Values estimated by a neural network for real and hypothetical materials (not simulated directly):

ML-r2SCAN+rVV10 gives S2Si2Te (Cc, no. 9) a bulk elastic modulus of 11.3 GPa.